{"compound": "Bi solute in Co at 400 K", "method": "ML-r2SCAN", "Gibbs energy of GB segregation [eV]": -1.1}
{"compound": "melt-quenched amorphous Nb0.42Ti0.33Si0.25O2.21", "method": "ML-r²SCAN with HSE06's shift", "remark": "a learned potential made the glass; this method failed a lab check", "predicted optical band gap (Tauc) [eV]": 4.3}
{"compound": "Hg0.125Zn0.5625Cd0.3125Se0.4375Te0.5625–Zn0.625Cd0.375Se0.375Te0.625 heterointerface, pseudomorphic on Zn0.5Cd0.5Te(001)", "method": "ML-HSE06 with spin–orbit coupling", "remark": "this method failed a lab check", "band offset CBM(Zn0.625Cd0.375Se0.375Te0.625) − CBM(Hg0.125Zn0.5625Cd0.3125Se0.4375Te0.5625) [eV]": 0.2}
{"compound": "Rb2LiScB2O6", "space_group": "P21/c", "method": "ML-HSE06", "predicted E_g [eV]": 5.7}
{"compound": "CuTc electrode on Al2O3, with 4.5 O/nm² at the interface", "method": "ML-r2SCAN", "remark": "a learned potential made the glass", "work of separation W_sep without relaxation [J/m²]": 2.2}
{"compound": "PtPd2V", "space_group": "P4/mmm", "method": "ML-r2SCAN", "predicted E_g [eV]": 0.0}
{"compound": "interface between Ni (001) and Pd-terminated PdCoO2 (0001)", "method": "ML-r²SCAN+rVV10", "remark": "this method failed a lab check", "interfacial cleavage energy [J/m²]": 5.0}
{"compound": "NiFeMn2As3", "space_group": "P-4m2", "method": "ML-r2SCAN", "unscreened plasma frequency [eV]": 2.8}
{"compound": "Zn2Mg2NaP3", "space_group": "Pmmm", "method": "ML-r2SCAN", "hole effective mass [m₀]": 0.6}
{"compound": "SiP2S6 (2L)", "method": "ML-r²SCAN+rVV10", "remark": "this method failed a lab check", "reversible work of separation per unit interface area [J/m²]": 0.26}
{"compound": "largely disordered CuNb electrode on Al2O3", "method": "ML-r2SCAN", "remark": "a learned potential made the glass; this method failed a lab check", "eWF [eV]": 4.0}
{"compound": "Ag7Mg20HfSr4", "space_group": "Immm", "system": "(010) face", "method": "ML-RPBE", "H adsorption energy (RPBE) [eV]": -0.4}
{"compound": "RbTlFe2Br8", "space_group": "P-1", "method": "ML-r²SCAN+U+rVV10", "CBM effective mass [m₀]": 27}
{"compound": "Ga4ZnAs3Te2", "space_group": "I-4m2", "method": "ML-r2SCAN", "predicted E_g [eV]": 0.0}
{"compound": "Cs2AsP2", "space_group": "Fmmm", "system": "H at an interstitial site", "method": "an ML model of the study of a defect (r²SCAN, against HSE06's band edges)", "remark": "further charges may be stable", "ΔE_f of the defect at midgap under optimal growth conditions for its formation [eV]": 1.1}
{"compound": "Fe4AlGe", "space_group": "C2/m", "system": "(10-1) surface", "method": "ML-r2SCAN", "work function φ [eV]": 4.4}